Estimates, from a fitted model

Table. ML-estimated Debye temperature [K].
La₂RhSi₂Ge: 322
C₃I₂Br: 155
Gd₂C₃: 401
TbNb₂Si₂C: 443
LuAlCu₂ (space group Fm3̄m): 295
NaNiAs3O9: 414
Ba2MgSbO6: 469
LiS3: 289
CaNi₄P₁₂: 541
BiCd: 119
NdFeAs₀.₉₆P₀.₀₄O₀.₈₅: 313
CaAg2Si2: 330
Ca₄CdIr: 223
SiGePt: 301
Sn₂Pd₃: 236
Ta₃Co: 320
YbMgCu₄NiSb₂: 258
KGa₂AgTe₄: 157
Hf₃Zn₂Ga₆: 329
Ta₀.₉Nb₀.₁Bi: 199
KPdO₂: 318
LaOs₄Si₁₂: 495
LaNbIr: 195
Rb₂FeP₂H₂O₆: 323
Ti₃Al₀.₇In₀.₃: 440
Ta0.77V0.23: 253
CoB₂N: 778
ZrGePd: 383
F₀.₃Pd₀.₇Te₂: 195
TbSi₃Pt: 361
La₃Co₁.₇Mn₀.₃Br₂N₂.₉ (space group I4/mmm): 264
Sm2Zr2Te3Se3O19: 293